| crystal | space group | case | method | remark | result |
|---|---|---|---|---|---|
| cobalt tin oxide (Co4SnO8) | C2/m | T/K = 300 | ML-r2SCAN meta-GGA | - | isotopically pure lattice thermal conductivity 37 W/(m K) |
| rhodium platinum antimonide (Rh2Pt8Sb) | C2/m | (001) face | ML-r2SCAN meta-GGA | - | surface energy 1.30 J/m2 |
| As2 S3 | P21/c | C incorporated on the As sublattice (CAs) | ML-HSE06 hybrid DFT | further charges may be stable | transition level above valence band (0/-1) 1.05 eV |
| rubidium uranium oxide (Rb2UO4) | I4/mmm | Te incorporated on the O sublattice (TeO) | ML-HSE06 hybrid DFT | further charges may be stable | transition level above valence band (+1/0) 1.55 eV |